Estimates from a network trained on simulations for materials that may not exist (not first-principles results):

With ML-r2SCAN+rVV10, we obtain for orthorhombic AuSn4(010) on cubic InP(111)B a shortest nearest-neighbor distance across the interface of 2.50 Å. With ML-r2SCAN+rVV10 with HSE06 band edges, we obtain for a missing Pb atom in PbSe in Pnma (under the most favorable growth conditions for the defect) (remark: further charges may be stable) a defect formation energy ΔHD,q (q = +1, EF = EV) of 1.60 eV. With ML-r2SCAN, we obtain for Hf2MoZn in P4/mmm an elastic anisotropy (universal index) of 0.33. Calculations on Pd6CuGa5 in P2/m with ML-r2SCAN yield a reflectivity at 650 nm of 69.0 %.